Within ML-r2SCAN+U, ordered K0.4Rb0.6CoF4 [P2] is found to have a hole density-of-states effective mass of 17.4 m_0. Within ML-DFT-r2SCAN, CNiP [Cmce] is found to have an atomic volume of 11.7 Å³/atom. Zr3Ir7Rh13W3 [F-43m] was studied in ML-DFT-r2SCAN, where its volume-normalised absorption cross-section of a small spherical particle in water over 700–1350 nm equals 2.84 μm²/μm³. Pd7InGe2 [I4/mmm] was studied in ML-DFT-r2SCAN, where its interband imaginary permittivity ε″ at 0.75 eV equals 44.6.